Ba2UO5 (P1); ML-DFT-HSE06; estimated band gap 3.92 eV